- As$_{0.2448}$Nb$_{0.7752}$S$_{2}$: ML-estimated direct gap ~ 1.63 electron volts